{"compound": "NaLi2VS4", "space_group": "I-42m", "method": "ML-HSE06, on the structure from r²SCAN+rVV10", "ε_∞ (HSE06)": 4.49}
{"compound": "Na2ZnH4", "space_group": "Pnma", "method": "ML-DFT-HSE06", "electronic dielectric constant": 3.08}
{"compound": "U3Nb9CrInO33", "space_group": "Fddd", "method": "ML-r²SCAN+U and HSE06", "electronic dielectric constant": 5.01}
{"compound": "K2NaGaF6", "space_group": "Fm-3m", "method": "ML-DFT-HSE06", "electronic dielectric constant": 1.96}
{"compound": "K5AmMo4O16", "space_group": "P2/m", "method": "ML-DFT-HSE06", "electronic dielectric constant": 2.90}
{"compound": "Y3GaN4", "space_group": "I-42m", "method": "ML-DFT-r2SCAN", "r2SCAN-calculated ε_inf": 6.44}
{"compound": "ordered CaSe0.75S0.25", "space_group": "Pm-3m", "method": "ML-DFT-r2SCAN", "electronic dielectric constant": 4.94}
{"compound": "ZnCd2Te3", "space_group": "Cc", "method": "ML-HSEsol", "electronic dielectric constant": 7.20}
{"compound": "SrMoOCl4", "space_group": "Pbcm", "method": "ML-DFT-HSE06", "electronic dielectric constant": 3.71}
{"compound": "Pr3O4I", "space_group": "Cmcm", "method": "ML-DFT-r2SCAN", "electronic dielectric constant": 4.16}
{"compound": "BeSn2Te3", "space_group": "Immm", "method": "ML-r²SCAN and r²SCAN+rVV10", "electronic dielectric constant": 25.7}
{"compound": "copper(II) orthophosphate", "space_group": "P2_1/c", "method": "ML-DFT-HSE06", "electronic dielectric constant": 3.35}